Sr3Ni2O5 [Immm] by ML-HSE06, on the structure from r2SCAN+U => HSE06 electronic dielectric constant 4.44
Pmmn Cu3Sn(001) on a Fm-3m NiSi2(110) substrate by ML-r2SCAN+rVV10 (remark: this method failed a lab check) => interfacial work of separation 1.84 J/m^2
(0 0 1)-oriented C30H28Co2N6O10 surface [P-1], from the bulk band edges by ML-r2SCAN+rVV10 => ionization energy 4.92 eV
Y–Si–Sc–O glass (19.3 at.% Y, 14.8 at.% Si, 3 at.% Sc and 63 at.% O) by ML-HSE06 (remark: a learned potential made the glass) => predicted E_g including tail states 5.60 eV
Ag3YSb20S32 [I-42m] by ML-HSE06 => ΔE_f -0.31 eV per atom
AlBr3 bilayer by ML-r2SCAN+rVV10 (remark: this method failed a lab check) => work of adhesion 0.166 J/m^2
Fm-3m Fe3Si(100) on top of Fm-3m Li2S(111), fit 2 by ML-r2SCAN+rVV10 with HSE06 band edges (remark: this method failed a lab check) => n-type barrier height 1.12 eV
(1 0 0)-oriented Y3AlO6 surface [Pnnm] by ML-r2SCAN => specific surface energy 1.39 J/m^2
Cs10Rb2MnPb5Sn3S4 [P-1] by ML-r2SCAN+rVV10 => rigidity modulus 6.3 GPa
LiTi3Cl8 [Cm], calculated at 300 K by ML-r2SCAN+U+rVV10 => lattice thermal conductivity κ_pure of isotopically pure material 2.73 W/m·K
Ag(001) on CaZrO3(001) (orthorhombic perovskite structure) by ML-r2SCAN+rVV10 with HSE06 band edges => n-type barrier height 2.01 eV
Ac2CuCoO6 [R-3] by ML-r2SCAN+U => hole eff. mass 0.63 m₀
P2_1/m V2O5(001) deposited on R-3m NaTmS2(0001) by ML-r2SCAN+rVV10 with HSE06 band edges (remark: 4f levels left out) => ΔE_v (V2O5 relative to NaTmS2) -2.18 eV
Fm-3m MnO(100) on P-42m AgIn5Se8(001) by ML-r2SCAN+rVV10 with HSE06 band edges => ΔE_v (MnO relative to AgIn5Se8) 0.57 eV
P4_2/mnm RuO2(110) on a Pnma YCrO3(100) substrate by ML-r2SCAN+rVV10 (remark: this method failed a lab check) => interfacial work of separation 2.45 J/m^2
Ni8SnGe7P8 [I4mm] by ML-r2SCAN+rVV10 => rigidity modulus 66 GPa
amorphous La42Mg36Hf22 oxide by ML-r2SCAN (remark: a learned potential made the glass) => zero-frequency dielectric constant 20.1
(1 1 2)-oriented Rh2MoAl surface [P4/mmm] by ML-RPBE => RPBE adsorption energy of H -0.67 eV
EuPd2CoF8 [P2/m] by ML-HSE06 => predicted energy gap 0.05 eV
ordered Mg0.2Hg0.8Se [P3m1] by ML-r2SCAN+rVV10 => ΔE_f -0.45 eV per atom
PbGaPaO6 [P4_2nm] by ML-r2SCAN => ΔE_f -2.30 eV per atom
(21-30)-oriented RhAl3 surface [P6_3/mmc] by ML-r2SCAN => workfunction 4.29 eV
Cu/AlGaN2(0001) Schottky junction by ML-r2SCAN with HSE06 band edges (remark: this method failed a lab check) => n-type barrier height 1.97 eV
V5Si3 on AlN(000-1) by ML-r2SCAN with HSE06 band edges (remark: this method failed a lab check) => n-type barrier height 2.56 eV
Sc2TiZn5 [I4/mmm] by ML-r2SCAN => plasma energy 3.02 eV
NaInHf2 [P2_12_12_1] by ML-r2SCAN => r2SCAN-BTE orientationally averaged lattice thermal conductivity at 300 K in the isotopically pure limit 2.25 W/m·K
TaCo2Ga5 [R3m] by ML-r2SCAN => rigidity modulus 73 GPa
Ta9Ge6B2Rh3C [P21/c] by ML-r2SCAN => predicted energy gap 0.00 eV
Hf2Si/GaP(100) Schottky junction by ML-r2SCAN with HSE06 band edges (remark: this method failed a lab check) => n-type barrier height 1.02 eV
Ca3Hf3Mo4P12 [P4_2/mmc] by ML-HSE06 => predicted energy gap 0.00 eV
CeB2C [R-3m], (10-11) surface by ML-r2SCAN => workfunction 2.82 eV
Cmc2_1 Mg2PN3(100) on a P-31m BaSb2O6(11-20) substrate by ML-r2SCAN+rVV10 (remark: this method failed a lab check) => interfacial work of separation 1.77 J/m^2